Task: estimate the ML-r2SCAN shifted to the HSE06 gap result for Ba2NbN3 in Cmc21.
Answer: birefringence at long wavelengths 0.073

Q: What does ML-DFT-r2SCAN give for Os2Pd3Mn3 in Cmmm?
A: The highest plasma frequency is 3.92 eV.